# Approximate values from a learned model for real and hypothetical materials (not first-principles results)

Calculations on Dy3AgGeSe7 (space group P6_3, no. 173) with ML-HSE06 (remark: 4f levels left out) yield a predicted energy gap of 2.11 eV.

Calculations on SrLa2Ta2O9 (space group Cm, no. 8) with ML-DD-r2SCANH with spin-orbit coupling yield a predicted energy gap of 5.35 eV.

Calculations on LiHg2GaS4 (space group I-42m, no. 121) with ML-DD-RSH-CAM with spin-orbit coupling yield a predicted energy gap of 2.40 eV.

Calculations on RbSr2GdPt12O16 (space group P-1) with ML-HSE06 yield a predicted energy gap of 0.68 eV.

With ML-HSE06, we obtain for Ca5As2 (space group P-1) a predicted energy gap of 0.00 eV.

Calculations on LiZr3ScTe3Se14 (space group P2_12_12_1, no. 19) with ML-HSE06 yield a predicted energy gap of 1.44 eV.

Calculations on ErMn2H6 (space group F-43m, no. 216) with ML-HSE06 (remark: 4f levels left out) yield a predicted energy gap of 2.43 eV.

With ML-HSE06, we obtain for C11H16N2O2SiW (space group P-1, no. 2) a predicted energy gap of 3.22 eV.

With ML-HSE06, we obtain for C6H20V2O9Pt (space group P-1) a predicted energy gap of 3.80 eV.

Calculations on Y4PtO4(PO4)3 (space group P1, no. 1) with ML-G0W0 with spin-orbit coupling yield a predicted energy gap of 2.93 eV.

Calculations on MnCr3AgP2O13 (space group P2_1/m, no. 11) with ML-HSE06 yield a predicted energy gap of 1.25 eV.

Calculations on LaTa3W3MoS14 (space group P6_3/m, no. 176) with ML-HSE06 yield a predicted energy gap of 1.48 eV.

Calculations on PdSi10MoTe8Se4 (space group P-1) with ML-HSE06 yield a predicted energy gap of 0.67 eV.

Calculations on La2O3 (space group P212121) with ML-HSE06 yield a predicted energy gap of 5.18 eV.

Calculations on Ca2SnMoO6 (space group C2/m, no. 12) with ML-HSE06 yield a predicted energy gap of 1.63 eV.

Calculations on ordered PtTe1.5S0.5 (space group C2/m, no. 12) with ML-HSE06 yield a predicted energy gap of 0.00 eV.